| crystal | method | dens. [g/cm³] |
|---|---|---|
| amorphous 54.4SrO–43.1SiO2–2.6Y2O3 (mol%) | an ML model of a learned potential | 3.8 |
| amorphous Si41La31Sc19Al9 oxide | an ML model of a learned potential | 4.1 |
| a-Sb25Ge8Se67 | an ML model of a learned potential | 4.8 |
| a-Si0.7Y0.3O0.984N0.578 | an ML model of a learned potential | 3.5 |
| a-Ge25Sb10Te48Se17 | an ML model of a learned potential | 5.2 |
| a-Sn63Te27Sb10 | an ML model of a learned potential | 5.7 |
| amorphous 68.4SiO2–22.4La2O3–6.6Al2O3–2.6Ta2O5 (mol%) | an ML model of a learned potential | 4.1 |
| a-Ge26Ga6Se68 | an ML model of a learned potential | 4.0 |
| a-Si0.81Sc0.19O1.339N0.378 | an ML model of a learned potential | 2.7 |
| amorphous Si15Sb10S75 | an ML model of a learned potential | 2.3 |
| a-Ge25Sc31Ga2Te34Se8 | an ML model of a learned potential | 4.7 |
| a-Ge28Te47Se25 | an ML model of a learned potential | 4.9 |